These calculated values have been blurred a little, so none is exact.

Result for the Pt host with Sb solute at T = 900 K, approximate r2SCAN level, ΔE_seg (deepest site): -1.2 eV.
Modelling Au in Pt at 500 K with approximate r2SCAN, one finds that the ΔE_seg (deepest site) is -0.29 eV.
For the Ta host with Co solute at T = 750 K, the ΔE_seg (deepest site) expected from approximate r2SCAN is about -1.1 eV.
For I in Ru at 450 K, the approximate r2SCAN ΔE_seg (deepest site) is -1.2 eV.
Using approximate r2SCAN, we find that the ΔE_seg (deepest site) for K in Mo at 400 K is -3.1 eV.
The table lists the approximate r2SCAN ΔE_seg (deepest site) for the Ni host with Fe solute at T = 600 K as about -0.29 eV.
Density functional theory with approximate r2SCAN puts the ΔE_seg (deepest site) for the Pt host with Zr solute at T = 850 K at about -0.33 eV.
